At the ML-r2SCAN+rVV10 level, amorphous B56Ta44 oxide (remark: a learned potential made the glass) shows a formation energy of -2.74 eV/atom.
According to ML-r2SCAN+rVV10, Mn0.76Al0.24 glass (density 2.094 g/cm³) (remark: a learned potential made the glass) has a formation energy of 0.17 eV/atom.
According to ML-r2SCAN+rVV10, amorphous YAlSiOxNy (Y:Al:Si = 42:33:25, O:N = 87:13) (remark: a learned potential made the glass) has a formation energy of -3.17 eV/atom.
At the ML-r2SCAN+rVV10 level, amorphous As0.48Sb0.26S0.26 (remark: a learned potential made the glass) shows a formation energy of 0.01 eV/atom.
According to ML-r2SCAN, Fe0.64Ti0.2Co0.11P0.05 glass (remark: a learned potential made the glass) has a formation energy of -0.05 eV/atom.
At the ML-r2SCAN+rVV10 level, amorphous Al0.46Si0.2Y0.19Ta0.15O1.75 (remark: a learned potential made the glass) shows a formation energy of -3.26 eV/atom.
At the ML-r2SCAN+rVV10 level, amorphous Sc0.15Te0.34Se0.51 (remark: a learned potential made the glass) shows a formation energy of -0.35 eV/atom.
According to ML-r2SCAN+rVV10, amorphous ZrHfBaOxNy (Zr:Hf:Ba = 50:35:15, O:N = 84:16) (remark: a learned potential made the glass) has a formation energy of -3.30 eV/atom.
According to ML-r2SCAN+rVV10, amorphous Ni86La14 oxide (remark: a learned potential made the glass) has a formation energy of -1.76 eV/atom.
At the ML-r2SCAN+rVV10 level, amorphous Te7Zr12Se81 (remark: a learned potential made the glass) shows a formation energy of -0.25 eV/atom.
According to ML-r2SCAN+rVV10, amorphous Zr54Ga46 oxide (remark: a learned potential made the glass) has a formation energy of -2.97 eV/atom.
At the ML-r2SCAN+rVV10 level, amorphous Si80Na20 oxide (remark: a learned potential made the glass) shows a formation energy of -2.89 eV/atom.
According to ML-r2SCAN+rVV10, amorphous C52B31N10Mg7 at 2.765 g/cm³ (remark: a learned potential made the glass) has a formation energy of 0.16 eV/atom.
At the ML-r2SCAN level, Co0.64Mo0.04Si0.32 glass (remark: a learned potential made the glass) shows a formation energy of -0.16 eV/atom.
According to ML-r2SCAN+rVV10, amorphous Ti64Si19Y17 oxide (remark: a learned potential made the glass) has a formation energy of -3.34 eV/atom.
According to ML-r2SCAN+rVV10, amorphous Si50Al33Y17 oxynitride with 12% N (remark: a learned potential made the glass) has a formation energy of -2.94 eV/atom.